Q: What does ML-r2SCAN+rVV10 give for single-layer antimonene contacted by Pb(111)?
A: The energy per unit area to separate the interface into unrelaxed slabs is 0.42 J/m^2.

Q: What does ML-r²SCAN give for silver tantalate (#15)?
A: The total (electronic + ionic) dielectric constant is 19.3.

Q: What does ML-r²SCAN give for Mg<sub>3</sub>Mn<sub>2</sub>O<sub>8</sub>Sb (110) (#212)?
A: The ionization energy is 4.57 eV.

Task: estimate the ML-r²SCAN result for Zr2Ti2Zn (C2/c).
Answer: compression modulus 101 GPa

Task: estimate the ML-r2SCAN+rVV10 result for Imm2 SrSi6N8(010) on Ia-3 AgSbF6(110) (remark: this method failed a lab check).
Answer: ideal work of separation (W<sub>sep</sub>) 1.88 J/m^2

Q: What does ML-r2SCAN+rVV10 with HSE06 band edges give for V<sub>Te</sub> in Ag<sub>2</sub>Al<sub>2</sub>Se<sub>3</sub>Te (#5) (optimal growth conditions for forming the defect) (remark: further charges may be stable)?
A: The formation energy ΔE<sub>f</sub> with the Fermi level at the center of the bandgap is 2.38 eV.

Q: What does ML-r²SCAN give for IrO<sub>4</sub>W (110) (#13)?
A: The ionization energy is 5.58 eV.

Task: estimate the ML-r²SCAN result for BeCsSe<sub>4</sub>V (101) (#82).
Answer: ionization energy 5.14 eV